| compound | symmetry | theory | remark | result |
|---|---|---|---|---|
| a-Al0.45Hf0.22Y0.19Ti0.14O1.68 | - | ML-r2SCAN with HSE06's shift | a learned potential made the glass; this method failed a lab check | predicted Tauc gap 4.45 eV |
| orthorhombic SrSnO3(010) grown on cubic CdS(100) | - | ML-r2SCAN+rVV10 with HSE06 band edges | - | hole barrier from SrSnO3 into CdS -0.74 eV |
| WSe6GaBr6 | P-1, No. 2 | ML-r2SCAN+U+rVV10 | - | CBM effective mass 3.3 m0 |
| Mg6CdZnO8 | P4/mmm | ML-r²SCAN | - | r2SCAN-BTE orientationally averaged lattice thermal conductivity at 300 K in the isotopically pure limit 11.0 W m-1 K-1 |